# Output of a DFT surrogate

tetragonal Ge2YZn2 (P4/nmm); ML-r2SCAN; single-crystal elastic constant C11 113 GPa
tetragonal AgCu4PdZn2 (P4/mmm); ML-r2SCAN; single-crystal elastic constant C11 193 GPa
hexagonal Mn5S3Ti8Tm4 (P6_3mc); ML-r2SCAN; single-crystal elastic constant C11 170 GPa
Eu2Mg2MnF10 (C2/m); ML-r²SCAN+U; single-crystal elastic constant C11 125 GPa